# Learned estimates of DFT results for known or invented materials (not calculations)

Li2SrMnCl6 (space group R3) by ML-r2SCAN+U => hole mass (in the ab plane) 8.7 m_e
trigonal TiMnWO6 (space group P-31c, No. 163) by ML-r2SCAN+U => hole mass (in the ab plane) 4.9 m_e
LaScH6O6 (space group R-3) by ML-r2SCAN meta-GGA => hole mass (in the ab plane) 3.9 m_e
tetragonal ZnC4S2O9F12 (space group I41/amd, No. 141) by ML-r2SCAN+rVV10 => hole mass (in the ab plane) 12.3 m_e
Cs2Pb2Ti2O7 (space group P-3m1) by ML-r2SCAN meta-GGA => hole mass (in the ab plane) 3.3 m_e
rhombohedral FeCa(CO3)2 (space group R-3, No. 148) by ML-r2SCAN meta-GGA => hole mass (in the ab plane) 17.1 m_e
tetragonal Li2SrCoO4 (space group I-42m, No. 121) by ML-r2SCAN+U => hole mass (in the ab plane) 3.7 m_e
rhombohedral Sr3Al2Se6 (space group R3, No. 146) by ML-r2SCAN+rVV10 => hole mass (in the ab plane) 3.03 m_e
Na3Ag3As2 (space group R-3m) by ML-r2SCAN+rVV10 => hole mass (in the ab plane) 0.32 m_e
hexagonal YScF2Cl4 (space group P-6m2, No. 187) by ML-r2SCAN+rVV10 => hole mass (in the ab plane) 3.5 m_e
trigonal Ga2MnF6 (space group P-3m1, No. 164) by ML-r2SCAN+U => hole mass (in the ab plane) 7.2 m_e
rhombohedral GdFe3(AlO3)4 (space group R32, No. 155) by ML-r2SCAN+U => hole mass (in the ab plane) 5.1 m_e
trigonal FrV2TaO8 (space group P-3, No. 147) by ML-r2SCAN meta-GGA => hole mass (in the ab plane) 4.5 m_e
rhombohedral Tl6SeS6 (space group R-3, No. 148) by ML-r2SCAN meta-GGA => hole mass (in the ab plane) 0.88 m_e
trigonal Sr3P2S8 (space group P-3m1, No. 164) by ML-r2SCAN+rVV10 => hole mass (in the ab plane) 0.62 m_e
rhombohedral Ba4Se2WMoO12 (space group R-3m, No. 166) by ML-r2SCAN+U => hole mass (in the ab plane) 1.77 m_e
trigonal Ba6PtRu2O12Cl2 (space group P-3m1, No. 164) by ML-r2SCAN meta-GGA => hole mass (in the ab plane) 7.0 m_e
CdMgF4 (space group I41/a) by ML-r2SCAN meta-GGA => hole mass (in the ab plane) 9.1 m_e
rhombohedral MgCa3Cl8 (space group R-3m, No. 166) by ML-r2SCAN+rVV10 => hole mass (in the ab plane) 3.8 m_e
Cd3Te2Se (space group P3m1) by ML-r2SCAN+rVV10 => hole mass (in the ab plane) 0.51 m_e
MgCo2IrO6 (space group R3) by ML-r2SCAN meta-GGA => hole mass (in the ab plane) 4.5 m_e
trigonal Rb4V2O7 (space group P-3m1, No. 164) by ML-r2SCAN meta-GGA => hole mass (in the ab plane) 6.0 m_e
tetragonal RbGaTe2 (space group I4/mcm, No. 140) by ML-r2SCAN+rVV10 => hole mass (in the ab plane) 0.71 m_e
rhombohedral Sc2BVO6 (space group R3, No. 146) by ML-r2SCAN+U => hole mass (in the ab plane) 15.0 m_e